Estimates for ideal, clean interfaces

formula; theory; remark; work of separation [J/m2]
hexagonal MoTe2 (0001)/LiZnN (110); ML-estimated r²SCAN+rVV10; -; 0.4
K2PtS2 (011)/BaS3 (100); ML-estimated r²SCAN+rVV10; -; 0.4
I4/mmm NbGa3(001) on Pm-3m Mg3NF3(100); ML-estimated r²SCAN+rVV10; this method failed a lab check: work of separation; 0.8
I4/mcm Pt3Ge(101) on R-3m Sb(0001); ML-estimated r²SCAN+rVV10; -; 1.5
InTaO4 (010)/CaMg2N2 (10-11); ML-estimated r²SCAN+rVV10; -; 1.3
AuSn (10-10)/TiSi2 (010) (Cmcm); ML-estimated r²SCAN+rVV10; -; 2.1
tetragonal MoO2 (001)/TbHg (100); ML-estimated r²SCAN+rVV10; -; 3.8
TiAl (001)/CuBS2 (110); ML-estimated r²SCAN+rVV10; this method failed a lab check: work of separation; 3.2
SrZnO2 (101)/BaS (100); ML-estimated r²SCAN+rVV10; -; 0.7
P63/mmc Re(10-11) on C2/m Ni3Sn4(001); ML-estimated r²SCAN+rVV10; -; 3.5
Pm-3m Sr3SnO(100) on Pm-3m MgAu(100); ML-estimated r²SCAN+rVV10; -; 1.7
AuZn (110)/Re (10-10); ML-estimated r²SCAN+rVV10; -; 3.4